Rough figures, taken from calculations and perturbed at random.

Q: What is the approximate r2SCAN with HSE06 band edges n-SBH for the CoSi₂–Si (111) interface, with segregated O (remark: this method failed its lab check)? A: about 0.33 eV.
In this work, the n-SBH for a Pd (110)/GaP (110) Schottky contact (remark: this method failed a lab check: a barrier's change between two metals on one substrate) at the approximate r2SCAN+rVV10 with HSE06 band edges level is 1.13 eV.
In the approximate r2SCAN+rVV10 with HSE06 band edges description of an In (101) coating on bixbyite-structured In₂O₃ (110), the n-SBH is about -0.4 eV.
The n-SBH obtained with approximate r2SCAN+rVV10 with HSE06 band edges for a LaNi₂ (100)/SrSiO₃ (111̄) Schottky contact (remark: this method failed a lab check: a barrier's change between two metals on one substrate) is 1.28 eV.
As for Hf on InGaAs2(001) (remark: this method failed a lab check: a barrier's change between two contacts on one III–V crystal; this method failed a lab check: a barrier's change between two nitrides or other such compounds on Si or Ge), the n-SBH with approximate r2SCAN with HSE06 band edges comes out at -0.1 eV.
Based on approximate r2SCAN with HSE06 band edges, the n-SBH for Mo2B on GaN(10-10) (remark: this method failed its lab check) is estimated at 1.20 eV.
The predicted n-SBH for the Ti₃Ga–ZnTe (001) interface (remark: this method failed its lab check), using approximate r2SCAN with HSE06 band edges, is about 1.62 eV.
The approximate r2SCAN with HSE06 band edges functional places the n-SBH for the ScB₁₂–InAlAs₂ (110) interface (remark: this method failed its lab check) at about 0.48 eV.
The approximate r2SCAN with HSE06 band edges data give the n-SBH for the Cr₃Si–InGaP₂ (001) interface (remark: this method failed a lab check: a barrier's change between two contacts on one III–V crystal; this method failed a lab check: a barrier's change between two nitrides or other such compounds on Si or Ge) as about 1.14 eV.
Method: approximate r2SCAN with HSE06 band edges; property: n-SBH; structure: the ZrNi₂Si₂–GaN (0001) interface (remark: this method failed its lab check); value: 0.5 eV.
Evaluating the n-SBH for a V (110) coating on YF₃ (010) with approximate r2SCAN+rVV10 with HSE06 band edges gives about 3.3 eV.
Using approximate r2SCAN with HSE06 band edges, we find that the n-SBH for Ni2In on InGaP2(110) (remark: this method failed its lab check) is 0.7 eV.
For the n-SBH for the ScNiGa₂–GaAs (110) interface (remark: this method failed its lab check), the approximate r2SCAN with HSE06 band edges value is 0.59 eV.
Estimated n-SBH for an Au (111) coating on tetragonal zirconia-structured ZrO₂ (101) (approximate r2SCAN+rVV10 with HSE06 band edges): 2.80 eV.
Going by approximate r2SCAN+rVV10 with HSE06 band edges, the n-SBH for a Ti₅Si₄ (100)/Y₂SiO₅ (101̄) Schottky contact (remark: this method failed a lab check: a barrier's change between two metals on one substrate) should be about 2.54 eV.
Method: approximate r2SCAN+rVV10 with HSE06 band edges; property: n-SBH; structure: a Pt₃Sn (111) coating on BaO-terminated BaTiO₃ (001) (remark: the interface didn't stay intact); value: 2.06 eV.
